A (001) slab of ordered Zn$_{0.25}$Hg$_{0.75}$S [No. 121] was studied in ML-DFT (r2SCAN), where its ionization energy equals 5.8 eV.